At the ML-r²SCAN+rVV10 level, amorphous Cu49Y31Hf20 oxynitride with 35% N (remark: a learned potential made the glass) shows a formation energy per atom (E_form) of -2.2 eV atom⁻¹. According to ML-r²SCAN+rVV10, amorphous Zr64H36 at 2.018 g/cm³ (remark: a learned potential made the glass) has a formation energy per atom (E_form) of -0.3 eV atom⁻¹. According to ML-r²SCAN+rVV10, glassy Ti₀.₆₁La₀.₂₇Ta₀.₁₂Ox (remark: a learned potential made the glass) has a formation energy per atom (E_form) of -3.5 eV atom⁻¹. At the ML-r²SCAN+rVV10 level, glassy B₀.₄W₀.₃₂Si₀.₂₃Mg₀.₀₅Ox (remark: a learned potential made the glass) shows a formation energy per atom (E_form) of -2.5 eV atom⁻¹.